Q: What does ML-r²SCAN+rVV10 with HSE06 band edges give for Sr$_{2}$MnO$_{4}$ (001) [P2$_{1}$/c] contacted by ZrS (001) [P4/nmm] (remark: this method failed a lab check)?
A: The hole barrier is 2.2 eV.

Task: estimate the ML-r²SCAN+rVV10 with HSE06 band edges result for cubic Tl2PtCl6(100) contacted by fcc Ni(100) (remark: this method failed a lab check).
Answer: hole barrier 2.0 eV

Q: What does ML-r²SCAN+rVV10 with HSE06 band edges give for Cu$_{3}$TaS$_{4}$ (110) [P$\bar{4}$3m] contacted by CoPt (101) [P4/mmm] (remark: this method failed a lab check)?
A: The hole barrier is 1.5 eV.

Q: What does ML-r²SCAN+rVV10 with HSE06 band edges give for BaF$_{2}$ (111) [Fm$\bar{3}$m] contacted by NiSi (001) [Pnma] (remark: this method failed a lab check)?
A: The hole barrier is 6.3 eV.

Task: estimate the ML-r²SCAN+rVV10 with HSE06 band edges result for Fm-3m Co2MnAl(100) on R-3m B6P(01-12) (remark: this method failed a lab check).
Answer: hole barrier 1.9 eV

Task: estimate the ML-r²SCAN+rVV10 with HSE06 band edges result for Im-3m Fe(100) on I4/mcm SrS2(112) (remark: this method failed a lab check).
Answer: hole barrier 1.2 eV

Q: What does ML-r²SCAN+rVV10 with HSE06 band edges give for Y$_{2}$MoO$_{6}$ (010) [C2/c] contacted by NbB$_{2}$ (10$\bar{1}$1) [P6/mmm] (remark: this method failed a lab check)?
A: The hole barrier is 2.9 eV.

Q: What does ML-r²SCAN+rVV10 with HSE06 band edges give for ScPtSb (110) [F$\bar{4}$3m] contacted by NiB (010) [Cmcm] (remark: this method failed a lab check)?
A: The hole barrier is -0.1 eV.

Q: What does ML-r²SCAN+rVV10 with HSE06 band edges give for CaZn$_{2}$P$_{2}$ (0001) [P$\bar{3}$m1] contacted by TiSi$_{2}$ (010) [Fddd] (remark: this method failed a lab check)?
A: The hole barrier is 0.7 eV.

Task: estimate the ML-r²SCAN+rVV10 with HSE06 band edges result for Fm-3m Ag(110) on Pn-3m Cu2O(111) (remark: this method failed a lab check).
Answer: hole barrier 1.0 eV

Q: What does ML-r²SCAN+rVV10 with HSE06 band edges give for PrBr$_{3}$ (11$\bar{2}$0) [P6$_{3}$/m] contacted by ScGe (010) [Cmcm] (remark: this method failed a lab check; 4f levels left out)?
A: The hole barrier is 3.8 eV.

Q: What does ML-r²SCAN+rVV10 with HSE06 band edges give for XeIF$_{7}$ (112) [I4/m] contacted by Ti$_{2}$Se (100) [Pnnm] (remark: this method failed a lab check)?
A: The hole barrier is 3.3 eV.

Q: What does ML-r²SCAN+rVV10 with HSE06 band edges give for GeTe (11$\bar{2}$0) [R3m] contacted by Nb$_{2}$AlC (0001) [P6$_{3}$/mmc] (remark: this method failed a lab check)?
A: The hole barrier is 0.3 eV.

Task: estimate the ML-r²SCAN+rVV10 with HSE06 band edges result for HfSe$_{3}$ (001) [P2$_{1}$/m] contacted by Nb$_{4}$AlC$_{3}$ (0001) [P6$_{3}$/mmc] (remark: this method failed a lab check).
Answer: hole barrier 0.9 eV

Task: estimate the ML-r²SCAN+rVV10 with HSE06 band edges result for KSmS$_{2}$ (0001) [R$\bar{3}$m] contacted by CrB$_{4}$ (101) [Pnnm] (remark: this method failed a lab check; 4f levels left out).
Answer: hole barrier 0.3 eV

Q: What does ML-r²SCAN+rVV10 with HSE06 band edges give for ZnO (0001)A [P6$_{3}$mc] contacted by YSi$_{2}$ (10$\bar{1}$1) [P6/mmm] (remark: this method failed a lab check)?
A: The hole barrier is 2.6 eV.

Task: estimate the ML-r²SCAN+rVV10 with HSE06 band edges result for SmSF (001) [P4/nmm] contacted by FeAl$_{3}$Si$_{2}$ (100) [Pbcn] (remark: this method failed a lab check; 4f levels left out).
Answer: hole barrier 2.4 eV

Task: estimate the ML-r²SCAN+rVV10 with HSE06 band edges result for AlN (11$\bar{2}$0) [P6$_{3}$mc] contacted by C (0001) [P6$_{3}$/mmc] (remark: this method failed a lab check).
Answer: hole barrier 2.1 eV

Task: estimate the ML-r²SCAN+rVV10 with HSE06 band edges result for GeAsSe (001) [Pnna] contacted by Ta$_{2}$Te$_{3}$ (20$\bar{1}$) [C2/m] (remark: this method failed a lab check).
Answer: hole barrier 1.2 eV

Q: What does ML-r²SCAN+rVV10 with HSE06 band edges give for CaMgC$_{2}$O$_{6}$ (10$\bar{1}$4) [R$\bar{3}$] contacted by W (100) [Pm$\bar{3}$n] (remark: this method failed a lab check)?
A: The hole barrier is 4.7 eV.

Q: What does ML-r²SCAN+rVV10 with HSE06 band edges give for AgGaSe$_{2}$ (101) [I$\bar{4}$2d] contacted by CuAl$_{2}$ (110) [I4/mcm] (remark: this method failed a lab check)?
A: The hole barrier is 1.1 eV.

Q: What does ML-r²SCAN+rVV10 with HSE06 band edges give for La$_{2}$O$_{2}$Te (103) [I4/mmm] contacted by Ir (110) [Fm$\bar{3}$m], fit 4 (remark: this method failed a lab check)?
A: The hole barrier is 1.0 eV.

Task: estimate the ML-r²SCAN+rVV10 with HSE06 band edges result for InGaN$_{2}$ (100) [Pmc2$_{1}$] [wurtzite (11-20)] contacted by ScGe (001) [Cmcm] (remark: this method failed a lab check).
Answer: hole barrier 1.7 eV

Task: estimate the ML-r²SCAN+rVV10 with HSE06 band edges result for AlGaN$_{2}$ (100) [Pmc2$_{1}$] [wurtzite (11-20)] contacted by Mo$_{3}$Al$_{2}$C (110) [P4$_{1}$32], fit 3 (remark: this method failed a lab check).
Answer: hole barrier 2.7 eV

Task: estimate the ML-r²SCAN+rVV10 with HSE06 band edges result for P63/mmc Mo2GaC(0001) on Cmcm TlI(001) (remark: this method failed a lab check).
Answer: hole barrier 1.8 eV

Q: What does ML-r²SCAN+rVV10 with HSE06 band edges give for BaCO$_{3}$ (100) [Pnma] contacted by Ta (100) [Im$\bar{3}$m] (remark: this method failed a lab check)?
A: The hole barrier is 4.5 eV.

Q: What does ML-r²SCAN+rVV10 with HSE06 band edges give for SiO$_{2}$ (101) [I$\bar{4}$2d] contacted by NiAl (110) [Pm$\bar{3}$m] (remark: this method failed a lab check)?
A: The hole barrier is 4.7 eV.

Q: What does ML-r²SCAN+rVV10 with HSE06 band edges give for AlN (11$\bar{2}$0) [P6$_{3}$mc] contacted by RuO$_{2}$ (110) [P4$_{2}$/mnm] (remark: this method failed a lab check)?
A: The hole barrier is 1.7 eV.

Q: What does ML-r²SCAN+rVV10 with HSE06 band edges give for AgGdSe$_{2}$ (10$\bar{1}$2) [P$\bar{3}$m1] contacted by Ta$_{4}$AlC$_{3}$ (0001) [P6$_{3}$/mmc] (remark: this method failed a lab check; 4f levels left out)?
A: The hole barrier is 1.3 eV.

Task: estimate the ML-r²SCAN+rVV10 with HSE06 band edges result for Fm-3m Cu(110) on I4/mmm SnF4(001), fit 2 (remark: this method failed a lab check).
Answer: hole barrier 5.5 eV

Task: estimate the ML-r²SCAN+rVV10 with HSE06 band edges result for TlAgTe (001) [Pnma] contacted by TiAl (101) [P4/mmm] (remark: this method failed a lab check).
Answer: hole barrier 0.6 eV

Task: estimate the ML-r²SCAN+rVV10 with HSE06 band edges result for Pbcn Mo2C(101) on P-31m Li2HfF6(10-11) (remark: this method failed a lab check).
Answer: hole barrier 7.7 eV